## La6Fe2Pt (space group P21/c), Fe and La on each other's sites, charge: 0
ML-DFT (r2SCAN) results
energy to exchange two nearby atoms: 2.78 eV

## Sr5Ta4O15 (space group P-3m1), Sr and Ta on each other's sites, charge: 0
ML-DFT (r2SCAN) results
energy to exchange two nearby atoms: 4.06 eV

## monoclinic Ga₁₀O₁₄S (space group C2/m), Ga–S antisite pair, charge: 0
ML-DFT (r2SCAN) results
energy to exchange two nearby atoms: 4.88 eV

## MgHgSe2 (space group R3m), Mg and Hg on each other's sites, charge: 0
ML-r2SCAN+rVV10 results
energy to exchange two nearby atoms: -0.04 eV

## orthorhombic Ba₃Sb₂O (space group Pbam), Ba–Sb antisite pair, charge: 0
ML-r2SCAN+rVV10 results
energy to exchange two nearby atoms: 4.11 eV

## Y2Pt (space group Pnma), Pt and Y on each other's sites, charge: 0
ML-DFT (r2SCAN) results
energy to exchange two nearby atoms: 3.48 eV

## rhombohedral BeSi₂S (space group R3m), Si–Be antisite pair, charge: 0
ML-DFT (r2SCAN) results
energy to exchange two nearby atoms: 1.55 eV

## orthorhombic LaRhZnIn₃ (space group Pmma), Rh–In antisite pair, charge: 0
ML-DFT (r2SCAN) results
energy to exchange two nearby atoms: 1.56 eV